Machine-learning estimates, not calculations

I41md NbAs(001) on I4/mmm TiGa3(112) by ML-estimated r²SCAN+rVV10 -> work of separation 3.78 J/m²
cubic LaRu₂(100)/tetragonal Pd₄Se(100) interface by ML-estimated r²SCAN+rVV10 -> work of separation 3.85 J/m²
hexagonal FeSn(101̄0)/tetragonal AlGaAs₂(100) [zincblende (110)] interface by ML-estimated r²SCAN+rVV10 (remark: this method failed a lab check: work of separation) -> work of separation 1.18 J/m²
tetragonal ZrAl₃(001)/cubic CdS(100) interface by ML-estimated r²SCAN+rVV10 (remark: this method failed a lab check: work of separation) -> work of separation 1.44 J/m²
Os(0001) on zircon-structured YVO₄(100) by ML-estimated r²SCAN+rVV10 (remark: this method failed a lab check: a work of adhesion's change between two substrates) -> work of separation 1.11 J/m²
tetragonal Ga₂AsP(100) [zincblende (110)]/cubic Rb₂Se(110) interface by ML-estimated r²SCAN+rVV10 -> work of separation 0.71 J/m²
orthorhombic RuB₂(001)/cubic Ir(111) interface by ML-estimated r²SCAN+rVV10 -> work of separation 3.78 J/m²
cubic Cs₂TeCl₆(110)/tetragonal PtS(101) interface by ML-estimated r²SCAN+rVV10 -> work of separation 0.28 J/m²
MgCu2-type ScNi₂(111)/monoclinic MoO₂(101̄) interface by ML-estimated r²SCAN+rVV10 -> work of separation 3.35 J/m²
Cmcm TaB(010) on C2/m Ni3Sn4(100) by ML-estimated r²SCAN+rVV10 -> work of separation 4.5 J/m²
NaCl-type InTe(100)/face-centered cubic Pd(100) interface by ML-estimated r²SCAN+rVV10 -> work of separation 2.36 J/m²
β-Ta₂N(112̄1̄)/TiO₂(110) (P4₂/mnm) interface by ML-estimated r²SCAN+rVV10 (remark: this method failed a lab check: work of separation) -> work of separation 2.27 J/m²
cubic antiperovskite Na₃OCl(100)/tetragonal AgAlSe₂(101) interface by ML-estimated r²SCAN+rVV10 -> work of separation 1.11 J/m²
trigonal Ti₆O(0001)/trigonal Ti₂O(0001) interface by ML-estimated r²SCAN+rVV10 -> work of separation 4.8 J/m²
Pm-3m AuZn(110) on I4/mmm Ca4As2O(101) by ML-estimated r²SCAN+rVV10 (remark: this method failed a lab check: work of separation) -> work of separation 1.4 J/m²
TiN(001) on rutile-structured IrO₂(101) by ML-estimated r²SCAN+rVV10 (remark: this method has passed no lab check, and failed one on pairs that react) -> work of separation 2.82 J/m²
orthorhombic MoP₂(111)/bct In(110) interface by ML-estimated r²SCAN+rVV10 -> work of separation 1.5 J/m²
hexagonal YSi₂(112̄0)/body-centered cubic Ta(110) interface by ML-estimated r²SCAN+rVV10 -> work of separation 3.45 J/m²
cubic Sc₃InN(100)/SiO₂(110) (I4̄2d) interface by ML-estimated r²SCAN+rVV10 (remark: this method failed a lab check: work of separation) -> work of separation 2.41 J/m²
fcc Cu(100)/monoclinic MoTe₂(001) interface by ML-estimated r²SCAN+rVV10 -> work of separation 1.25 J/m²
tetragonal Mo₂B(211)/tetragonal HfH₂(101) interface by ML-estimated r²SCAN+rVV10 -> work of separation 3.62 J/m²
trigonal Ti₂O(0001)/cubic Ti₂C(111) interface by ML-estimated r²SCAN+rVV10 -> work of separation 5.42 J/m²
cubic BaO(100)/tetragonal ZnSnP₂(110) interface by ML-estimated r²SCAN+rVV10 -> work of separation 0.78 J/m²
bct In(101)/monoclinic NbAs₂(201̄) interface by ML-estimated r²SCAN+rVV10 -> work of separation 1.51 J/m²